Rough figures, taken from calculations and perturbed at random

At the approximate HSE06 level, the Y_Al-V_Al pair in alpha-Al2O3 (remark: Y_Al–v_Al can rearrange into a lower defect; v_Al can rearrange into a lower defect) shows a binding energy evaluated at mid-gap of 0.24 eV.